Estimated by a model fitted to DFT

3C-SiC, complex formed by substitutional Au on the Si site and substitutional Li on the C site by ML-estimated hybrid DFT (HSE06) → E_bind for neutral defects (positive if bound) 3.35 eV
o-HfO2 [Pca21, no. 29], complex formed by a Hf vacancy and Na in an interstitial position by estimated hybrid DFT (HSE06) → E_bind for V(Hf) (q = 0) + Na(i) (q = +1) → (V(Hf)–Na(i)) (q = +1) (positive if bound) 1.77 eV
Si-I, complex formed by a substitutional Ag atom and a substitutional Br atom by ML-estimated hybrid DFT (HSE06) → E_bind for Ag(Si) (q = 0) + Br(Si) (q = +2) → (Ag(Si)–Br(Si)) (q = +2) (positive if bound) 2.01 eV
2H-WS2, complex formed by substitutional Ca on the W site and substitutional N on the S site by ML-hybrid DFT (HSE06) → E_bind for Ca(W) (q = 0) + N(S) (q = 0) → (Ca(W)–N(S)) (q = 0) (positive if bound) 0.77 eV
wurtzite ZnO, complex formed by substitutional Hf on the Zn site and substitutional La on the Zn site by surrogate hybrid DFT (HSE06) → E_bind for Hf(Zn) (q = +2) + La(Zn) (q = +1) + e⁻ → (Hf(Zn)–La(Zn)) (q = +2) (positive if bound) -0.55 eV
zinc-blende GaSb [F-43m], Sr on Ga's site next to Y on Ga's site by ML-estimated hybrid DFT (HSE06) → E_bind for neutral defects (positive if bound) -0.02 eV
beta-Ga2O3, complex formed by substitutional C on the O site and substitutional P on the O site by ML-estimated hybrid DFT (HSE06) → E_bind for C(O) (q = +2) + P(O) (q = +1) → (C(O)–P(O)) (q = +3) (positive if bound) 2.26 eV
cubic diamond (C), complex formed by a substitutional Mg atom and a substitutional Pd atom by ML-hybrid DFT (HSE06) → E_bind for Mg(C) (q = +1) + Pd(C) (q = +1) → (Mg(C)–Pd(C)) (q = +2) (positive if bound) 5.36 eV
α-quartz SiO2 [P3221, no. 154], complex formed by substitutional As on the O site and F in an interstitial position by surrogate hybrid DFT (HSE06) → E_bind for As(O) (q = +3) + F(i) (q = +1) → (As(O)–F(i)) (q = +4) (positive if bound) 3.44 eV
alpha-SnO, complex formed by substitutional C on the O site and H in an interstitial position by ML-predicted hybrid DFT (HSE06) → E_bind for C(O) (q = 0) + H(i) (q = +1) → (C(O)–H(i)) (q = +1) (positive if bound) 0.61 eV
monoclinic InGaZnO4 [P2/m, no. 10], complex formed by substitutional Li on the Ga site and substitutional Sc on the Ga site, ordered arrangement of the alloy atoms by ML-predicted hybrid DFT (HSE06) → E_bind for Li(Ga) (q = +1) + Sc(Ga) (q = 0) → (Li(Ga)–Sc(Ga)) (q = +1) (positive if bound) 0.14 eV
wurtzite BeO, complex formed by substitutional Si on the O site and a Be vacancy by ML-predicted hybrid DFT (HSE06) → E_bind for neutral defects (positive if bound) 7.23 eV
zinc blende CdTe, complex formed by substitutional Sr on the Cd site and substitutional Sr on the Cd site by ML-hybrid DFT (HSE06) → E_bind for E_F at the CBM (positive if bound) -0.04 eV
zinc blende ZnSe, complex formed by substitutional O on the Se site and substitutional Ti on the Zn site by ML-hybrid DFT (HSE06) → E_bind for neutral defects (positive if bound) 0.36 eV
2H-AlN, complex formed by substitutional La on the Al site and substitutional Li on the Al site by surrogate hybrid DFT (HSE06) → E_bind for E_F at midgap (positive if bound) 0.27 eV
monoclinic ordered Hf0.5Zr0.5O2 [Pc, no. 7], complex formed by substitutional Ga on the Zr site and substitutional K on the Hf site, ordered arrangement of the alloy atoms by ML-estimated hybrid DFT (HSE06) → E_bind for Ga(Zr) (q = -1) + K(Hf) (q = -3) → (Ga(Zr)–K(Hf)) (q = -4) (positive if bound) 0.06 eV
3C-GaP, complex formed by substitutional Cd on the Ga site and substitutional Sn on the Ga site by ML-estimated hybrid DFT (HSE06) → E_bind for Cd(Ga) (q = -1) + Sn(Ga) (q = +1) → (Cd(Ga)–Sn(Ga)) (q = 0) (positive if bound) 0.34 eV
β-Si3N4, complex formed by substitutional Sn on the Si site and a Si vacancy by ML-predicted hybrid DFT (HSE06) → E_bind for E_F at midgap (positive if bound) 0.75 eV
bixbyite In2O3, complex formed by substitutional Al on the In site and substitutional Ba on the In site by ML-estimated hybrid DFT (HSE06) → E_bind for Al(In) (q = 0) + Ba(In) (q = 0) → (Al(In)–Ba(In)) (q = 0) (positive if bound) 0.69 eV
monoclinic ZrO2 [P21/c, no. 14], complex formed by substitutional Cl on the O site and substitutional Li on the Zr site by ML-predicted hybrid DFT (HSE06) → E_bind for neutral defects (positive if bound) 5.8 eV
cubic Y2O3 [Ia-3], S on O's site next to Te on O's site by ML-estimated hybrid DFT (HSE06) → E_bind for neutral defects (positive if bound) 0.56 eV
c-BAs, complex formed by substitutional Ta on the B site and substitutional W on the B site by surrogate hybrid DFT (HSE06) → E_bind for Ta(B) (q = +1) + W(B) (q = +2) → (Ta(B)–W(B)) (q = +3) (positive if bound) -0.31 eV
cubic BN, complex formed by substitutional Sn on the B site and substitutional Ta on the B site by surrogate hybrid DFT (HSE06) → E_bind for Sn(B) (q = +1) + Ta(B) (q = +1) → (Sn(B)–Ta(B)) (q = +2) (positive if bound) -0.45 eV
theta-Al2O3, complex formed by substitutional Sc on the Al site and Mn in an interstitial position by ML-estimated hybrid DFT (HSE06) → E_bind for E_F at the CBM (positive if bound) 0.57 eV
α-quartz GeO2 [P3121, no. 152], complex formed by substitutional B on the Ge site and substitutional Ca on the Ge site by surrogate hybrid DFT (HSE06) → E_bind for B(Ge) (q = -1) + Ca(Ge) (q = 0) → (B(Ge)–Ca(Ge)) (q = -1) (positive if bound) 1.43 eV
2H-WSe2, complex formed by substitutional Ge on the W site and substitutional Ta on the W site by surrogate hybrid DFT (HSE06) → E_bind for E_F at the VBM (positive if bound) 0.01 eV
hafnon (HfSiO4), complex formed by substitutional Ge on the Si site and K in an interstitial position by surrogate hybrid DFT (HSE06) → E_bind for Ge(Si) (q = 0) + K(i) (q = +1) → (Ge(Si)–K(i)) (q = +1) (positive if bound) 0.15 eV
rutile TiO2 [P42/mnm, no. 136], complex formed by substitutional Y on the Ti site and C in an interstitial position by ML-predicted hybrid DFT (HSE06) → E_bind for Y(Ti) (q = -1) + C(i) (q = +4) → (Y(Ti)–C(i)) (q = +3) (positive if bound) 0.37 eV
cubic Cu2O [Pn-3m, no. 224], complex formed by substitutional Mo on the Cu site and Li in an interstitial position by ML-estimated hybrid DFT (HSE06) → E_bind for Mo(Cu) (q = 0) + Li(i) (q = 0) → (Mo(Cu)–Li(i)) (q = 0) (positive if bound) 0.33 eV
zinc blende GaAs [F-43m, no. 216], complex formed by substitutional C on the Ga site and substitutional Li on the Ga site by ML-predicted hybrid DFT (HSE06) → E_bind for C(Ga) (q = +1) + Li(Ga) (q = -2) → (C(Ga)–Li(Ga)) (q = -1) (positive if bound) 0.89 eV
diamond-cubic Ge [Fd-3m, no. 227], complex formed by C in an interstitial position and H in an interstitial position by ML-predicted hybrid DFT (HSE06) → E_bind for E_F at midgap (positive if bound) 2.01 eV
zinc-blende InP [F-43m], As on In's site next to Hf on In's site by ML-hybrid DFT (HSE06) → E_bind for As(In) (q = +2) + Hf(In) (q = +1) → (As(In)–Hf(In)) (q = +3) (positive if bound) -0.52 eV